Output of a DFT surrogate for possibly hypothetical materials (not simulated directly)

crystal & functional & remark & electron barrier [eV] \\
\hline
TaNi2Ga/boron arsenide (001) Schottky junction & ML-r2SCAN with HSE06 band edges & this method failed a lab check & 1.35 \\
Mo2N on InAlP2(110) & ML-r2SCAN with HSE06 band edges & this method failed a lab check & 1.03 \\
HfNi2Si2/gallium arsenide (001) Schottky junction & ML-r2SCAN with HSE06 band edges & this method failed a lab check & 0.71 \\
MgGa2/silicon (110) Schottky junction, with Sr segregation & ML-r2SCAN with HSE06 band edges & this method failed a lab check & 0.55 \\
ScGa/cadmium sulfide (10-10) Schottky junction & ML-r2SCAN with HSE06 band edges & this method failed a lab check & -0.08 \\
Sc3RuC4/AlGaN2 (000-1) Schottky junction & ML-r2SCAN with HSE06 band edges & this method failed a lab check & 1.37 \\
YIn3/diamond (111) Schottky junction & ML-r2SCAN with HSE06 band edges & this method failed a lab check & 4.09 \\
Y5Sn3 on ZnTe(110) & ML-r2SCAN with HSE06 band edges & this method failed a lab check & 0.68 \\
MgY/aluminum nitride (10-10) Schottky junction & ML-r2SCAN with HSE06 band edges & this method failed a lab check & 2.49 \\
MgGa2/AlGaN2 (10-10) Schottky junction & ML-r2SCAN with HSE06 band edges & this method failed a lab check & 1.86 \\
lanthanum monogermanide/germanium (001) Schottky junction & ML-r2SCAN with HSE06 band edges & this method failed a lab check & 0.40 \\
TiRu/aluminum arsenide (110) Schottky junction & ML-r2SCAN with HSE06 band edges & this method failed a lab check & 0.75 \\
V3Sn on 3C-SiC(110) & ML-r2SCAN with HSE06 band edges & this method failed a lab check & 0.32 \\
Nb3Pt/silicon (110) Schottky junction, with Al segregation & ML-r2SCAN with HSE06 band edges & this method failed a lab check & 0.48 \\
rhodium monotelluride/InGaP2 (110) Schottky junction & ML-r2SCAN with HSE06 band edges & this method failed a lab check & 0.96 \\
NbPtSi/3C-SiC (110) Schottky junction & ML-r2SCAN with HSE06 band edges & this method failed a lab check & 0.60 \\
yttrium monotelluride/germanium (111) Schottky junction & ML-r2SCAN with HSE06 band edges & this method failed a lab check & 0.50 \\
niobium monoboride/4H-SiC (0001) Schottky junction & ML-r2SCAN with HSE06 band edges & this method failed a lab check & 1.31 \\
AuGa2/gallium antimonide (001) Schottky junction & ML-r2SCAN with HSE06 band edges & this method failed a lab check & 0.46 \\
TiRu on GaN(10-10) & ML-r2SCAN with HSE06 band edges & this method failed a lab check & 0.64 \\
Hf5Sn3/diamond (001) Schottky junction & ML-r2SCAN with HSE06 band edges & this method failed a lab check & 3.90 \\
zirconium monoarsenide/H-terminated diamond (001) Schottky junction & ML-r2SCAN with HSE06 band edges & this method failed a lab check & 4.74 \\
Gd3Si5/6H-SiC (000-1) Schottky junction & ML-r2SCAN with HSE06 band edges & this method failed a lab check; 4f levels left out & 2.06 \\
vanadium digermanide/boron phosphide (001) Schottky junction & ML-r2SCAN with HSE06 band edges & this method failed a lab check & 1.10 \\
lutetium/diamond (001) Schottky junction & ML-r2SCAN with HSE06 band edges & this method failed a lab check & 4.25 \\
TiRe/aluminum phosphide (001) Schottky junction & ML-r2SCAN with HSE06 band edges & this method failed a lab check & 0.52 \\
yttrium antimonide/zinc oxide (0001) Schottky junction & ML-r2SCAN with HSE06 band edges & this method failed a lab check & -0.67 \\
Nb3Ga/silicon (001) Schottky junction, with S segregation & ML-r2SCAN with HSE06 band edges & this method failed a lab check & 0.33 \\
Hf5Si3/aluminum nitride (10-10) Schottky junction & ML-r2SCAN with HSE06 band edges & this method failed a lab check & 2.38 \\
thallium/AlGaN2 (10-10) Schottky junction & ML-r2SCAN with HSE06 band edges & this method failed a lab check & 1.95 \\
TiPt8 on InAs(001) & ML-r2SCAN with HSE06 band edges & this method failed a lab check & -0.29 \\
NbNi3/silicon (111) Schottky junction & ML-r2SCAN with HSE06 band edges & this method failed a lab check & 0.53 \\